Machine-learning estimates for known or invented materials:

ML-DFT-r2SCAN run on Zr/CdS(10-10) contact finished: interface energy = -1.78 J/m2
ML-DFT-r2SCAN run on melt-quenched amorphous Ti0.5Co0.32Hf0.09Cr0.09 (remark: a learned potential made the glass) finished: formation energy = -0.03 eV per atom
ML-DFT-r2SCAN run on cubic Ho5Mg24 (110) (I-43m) finished: electron work function = 3.55 eV
ML-HSE06 + spin-orbit coupling run on GaSb0.3125As0.6875–MgS0.8125Se0.125Te0.0625 heterointerface, (001) orientation, at the in-plane lattice constant of InP (remark: this method failed a lab check) finished: conduction band lineup (second layer measured from the first layer) = 0.74 eV
ML-DFT-r2SCAN run on Mg3Pt/amorphous Al2O3 stack (remark: a learned potential made the glass) finished: W_sep (unrelaxed) = 1.70 J/m2
ML-DFT-r2SCAN run on orthorhombic Mg6Ni5 (130) (Immm) finished: surface energy γ = 1.28 J/m2
ML-DFT-HSE06 run on trigonal CsKTa2Te2O12 (P312), neutral O vacancy, O-rich chemical potentials finished: ΔEf = 2.21 eV
ML-DFT-HSE06 run on orthorhombic Ca2Pt2Ag (Immm) finished: predicted energy gap = 0.00 eV
ML-DFT-r2SCAN run on monoclinic K7RbGe4O12 (010) (P21/c), from the bulk band edges finished: ionization potential (IP) = 4.22 eV
ML-r2SCAN+U run on tetragonal SnMoO4 (I41md) finished: hole effective mass mp* = 1.84 m_0
ML-DFT-r2SCAN run on monoclinic Cu3P11 (Cm), temp. 300 K finished: lattice thermal conductivity without isotope scattering = 3.9 W/m-K
ML-DFT-r2SCAN run on La (P63/mmc), dilute Sn solute finished: dissolution energy from the elemental solute = -1.78 eV
ML-DFT-r2SCAN run on Ta4RhSc7 (R-3m), (02-21) surface finished: electron work function = 3.31 eV
ML-r2SCAN+rVV10 run on cubic Li4In4Ni4SbTe3 (Pm-3m) finished: formation energy per atom = -0.42 eV per atom
ML-r2SCAN with HSE06's shift run on glassy SiNbOxNy (Si:Nb = 79:21, O:N = 64:36) (remark: a learned potential made the glass; this method failed a lab check) finished: predicted optical band gap Eg from the Tauc plot = 3.52 eV
ML-r2SCAN+rVV10 with HSE06 band edges run on monolayer PtS2 on 1T-TaS2 (remark: this method failed a lab check) finished: Schottky barrier height for electrons = 0.96 eV